Estimates from a network trained on simulations for materials that may not exist:

We ran ML-r2SCAN on CrIn(110) surface [No. 123] and found that its E_vac − EF is 4.25 eV.